## CaPd3Bi (Imma, No. 74)
ML-r2SCAN+rVV10 results
absorptive part of the interband relative permittivity at 2 eV: 17.6

## Rb2AcScTe4 (P2/m)
ML-r2SCAN+rVV10 shifted to the HSE06 gap results
direct absorption coefficient at 589 nm: 0.0 per μm

## AgVF6 (R-3, No. 148)
ML-r2SCAN+SOC results
SOC-induced conduction-band spin splitting: 0.0 meV

## Ti3Hf2Rh (R3m, No. 160)
ML-r²SCAN results
absorptive part of the interband relative permittivity at 3 eV: 15.5